Machine-learning estimates, not calculations

estimated HSE06 run on wurtzite AlN (space group P63mc), As on N's site next to Fe on Al's site (remark: shallow levels aren't counted) finished: charge-state transition level (3+/2+) referenced to the VBM = 0.41 eV
ML-estimated HSE06 run on 4H-CSi (space group P6₃mc, no. 186), Ag–Si defect pair (Ag_Si–Si_C) (remark: shallow levels aren't counted) finished: charge-state transition level (0/-) referenced to the VBM = 1.14 eV